Approximate values from a learned model for possibly hypothetical materials (not calculations):

[ML-r2SCAN meta-GGA] Fe2BeSi [I4/mmm]: reflectance at 450 nm = 46.5 %
[ML-r2SCAN meta-GGA] HfNb2N [P4/nmm]: unscreened intraband plasma energy = 4.61 eV